Values estimated by a neural network for known or invented materials (not calculations)

At the ML-HSE06 level, Sr2LuGaTe5S2 (Fm-3) shows a predicted band-gap energy of 0.9 eV. At the ML-HSE06 level, BaCaZn9Sn10P14 (R-3) shows a predicted band-gap energy of 0.9 eV. At the ML-HSE06 level, LaPrBi3Pt4O15 (Cmcm) (remark: 4f levels left out) shows a predicted band-gap energy of 0.0 eV. According to ML-HSE06, K6Li2Ga3AgP6 (Pna21) has a predicted band-gap energy of 1.9 eV.